Wherever a method is named below, the value is a machine-learned estimate of what it would give, not a calculation or measurement. Some random noise has been added.

For the complex binding energy for neutral pair from neutral constituents (positive means attraction) for a S atom occupying a N lattice site paired with a Zr atom occupying a B lattice site in hexagonal boron nitride, the estimated HSE06 hybrid DFT value is 2.49 eV.
What does estimated HSE06 hybrid DFT give for the binding energy of the complex (> 0 is attractive) for neutral defects of a defect pair of a Hf interstitial defect and Sr on the Ga site in GaSb-I? about 2.1 eV.
Note on Fe on W's site next to S on Se's site in 2H-WSe2 (P63/mmc): pair binding energy (neutral defects, > 0 is attractive) with estimated HSE06 hybrid DFT is about 0.0 eV.
For reference, the estimated HSE06 hybrid DFT association energy (energy cost of separating the pair) for neutral pair from neutral constituents for the tungsten–zinc complex (Wᵢ–Zn_Al) in θ-Al₂O₃ is 5.9 eV.
Our estimated HSE06 hybrid DFT estimate of the complex binding energy for neutral defects (energy released on pairing) for a Be–Bi defect pair (Be<sub>Si</sub>–Bi<sub>O</sub>) in alpha-quartz SiO<sub>2</sub> (P3<sub>2</sub>21) is 5.91 eV.
For the (Ti_Zr + Nb_i) complex in zircon-type ZrSiO4, we find the estimated HSE06 hybrid DFT E_bind (neutral pair from neutral constituents, energy released on pairing) to be 2.2 eV.
In the case of vanadium in an interstitial position next to Ca replacing Zn in cubic ZnTe, the association energy (positive means attraction) for neutral pair from neutral constituents from estimated HSE06 hybrid DFT is about 0.43 eV.
In estimated HSE06 hybrid DFT, the E_bind for neutral pair from neutral constituents (energy released on pairing) associated with the Vac_Ca–B_Ca pair in cubic calcium difluoride is 6.4 eV.
For the Pt-N pair (Pt_i–N_i) in θ-alumina, estimated HSE06 hybrid DFT gives the pair binding energy (energy cost of separating the pair) for neutral defects as 4.67 eV.
At the estimated HSE06 hybrid DFT level, the complex binding energy (isolated defects minus complex) for neutral pair from neutral constituents for a complex of Sb on the N site and an O interstitial defect in gallium mononitride is about 1.42 eV.
Note on Cl on Sb's site next to Zn on Ga's site in zinc-blende GaSb (F-43m): binding energy (positive if they attract) (between neutral defects) with estimated HSE06 hybrid DFT is 1.6 eV.
In estimated HSE06 hybrid DFT, the E<sub>bind</sub> (positive means attraction) for neutral pair from neutral constituents associated with the complex formed by a B-on-Cd substitution and a N interstitial (B<sub>Cd</sub>–N<sub>i</sub>) in zinc-blende CdTe is 3.3 eV.
Entry for a pair made of Ga substituting for Si and Sb substituting for O in zircon-type HfSiO4: estimated HSE06 hybrid DFT E_b (neutral defects, energy cost of separating the pair) = 2.38 eV.
With the estimated HSE06 hybrid DFT functional, the binding energy of the complex (neutral defects, > 0 is attractive) for interstitial tungsten adjacent to a bromine atom occupying an oxygen lattice site in hexagonal La₂O₃ works out to -0.91 eV.
